Estimates, from a fitted model

Columns: ML-estimated transverse sound velocity [mm/μs]; ML-estimated heat of formation [eV/atom]
Hg0.3Cd0.7Cr2S4 2.56 -0.85
CdP 2.29 -0.17